Estimated by a model fitted to DFT

{"compound": "Fm-3m tin telluride (111) with a P63/mmc BaAgP (0001) overlayer", "method": "ML-r2SCAN+rVV10", "interfacial work of separation [J/m2]": 1.4}
{"compound": "Fm-3m Pt(100) on R3m NiS(10-11)", "method": "ML-r2SCAN+rVV10", "interfacial work of separation [J/m2]": 2.7}
{"compound": "C2/m Pt3Si (11-1) with a Fm-3m Co2MnGa (110) overlayer", "method": "ML-r2SCAN+rVV10", "interfacial work of separation [J/m2]": 3.8}
{"compound": "tantalum (110) coating on titanium monosilicide (210) (FeB structure)", "method": "ML-r2SCAN+rVV10", "remark": "this method has passed no lab check, and failed one on pairs that react", "interfacial work of separation [J/m2]": 4}
{"compound": "Fm-3m Pb(100) on Cmcm CaAg(010)", "method": "ML-r2SCAN+rVV10", "interfacial work of separation [J/m2]": 1.2}
{"compound": "Fm-3m ThN(100) on P42/nmc HfO2(100)", "method": "ML-r2SCAN+rVV10", "remark": "this method failed a lab check: work of separation", "interfacial work of separation [J/m2]": 1.6}
{"compound": "Pnma Sr3GeO (100) with a Fd-3m LaNi2 (110) overlayer", "method": "ML-r2SCAN+rVV10", "remark": "this method failed a lab check: work of separation", "interfacial work of separation [J/m2]": 1.5}
{"compound": "C2/m aluminum niobate (110) with a Pm-3m HoTl (110) overlayer", "method": "ML-r2SCAN+rVV10", "remark": "this method failed a lab check: work of separation", "interfacial work of separation [J/m2]": 1.9}
{"compound": "F-43m boron nitride (111)A with a P63/mmc vanadium aluminum carbide (0001) overlayer", "method": "ML-r2SCAN+rVV10", "remark": "this method failed a lab check: work of separation", "interfacial work of separation [J/m2]": 4.3}
{"compound": "Fd-3m germanium (110) with a P6222 tantalum digermanide (10-10) overlayer", "method": "ML-r2SCAN+rVV10", "remark": "this method failed a lab check: work of separation", "interfacial work of separation [J/m2]": 2.2}
{"compound": "R-3m RbErS2 (10-14) with a P42/mnm titanium dioxide (100) overlayer", "method": "ML-r2SCAN+rVV10", "interfacial work of separation [J/m2]": 0.7}
{"compound": "R-3c aluminum fluoride (01-12) with an Ima2 dicalcium aluminate (010) overlayer", "method": "ML-r2SCAN+rVV10", "interfacial work of separation [J/m2]": 1.8}
{"compound": "P63/mmc chromium aluminum carbide (0001) with an I4/mcm pentamolybdenum trisilicide (100) overlayer", "method": "ML-r2SCAN+rVV10", "interfacial work of separation [J/m2]": 5}
{"compound": "F-43m zinc sulfide (100) with a Pm-3m potassium tantalate (100) overlayer", "method": "ML-r2SCAN+rVV10", "interfacial work of separation [J/m2]": 0.9}
{"compound": "Pnma TiSi(001) on I4/mmm NbGa3(101)", "method": "ML-r2SCAN+rVV10", "interfacial work of separation [J/m2]": 3}
{"compound": "P-43m Cu3TaS4(100) on Cmc21 SrBi2Ta2O9(100)", "method": "ML-r2SCAN+rVV10", "interfacial work of separation [J/m2]": 0.7}